A fitted model's guesses for known or invented materials (not simulated directly)

TmPrO$_3$ (Pnma), native Pr interstitial (Pr$_{i}$), in the growth environment that most promotes this defect by ML-r2SCAN with HSE06 band edges (remark: further charges may be stable) -> energy of defect formation with the Fermi level at the gap centre 3.38 eV
Ra3Ca2Sn2N6 (C2/c), Ca on Ra's site, in the growth that favours it most by ML-r2SCAN with HSE06 band edges (remark: further charges may be stable) -> energy of defect formation with the Fermi level at the gap centre 0.30 eV
AlGa$_3$O$_6$ (P$\bar{1}$), C-on-O substitution (C$_{O}$), in the growth environment that most promotes this defect by ML-r2SCAN with HSE06 band edges (remark: further charges may be stable) -> energy of defect formation with the Fermi level at the gap centre 4.37 eV
Bi2(SeO3)2(SeO4) (C2/c), S on Se's site by an ML model of the study of a defect (r2SCAN, against HSE06's band edges, with one trapped carrier's self-interaction removed) (remark: further charges may be stable) -> defect formation energy E$_f$ (E$_F$ at midgap, most favorable chemical potentials) 0.24 eV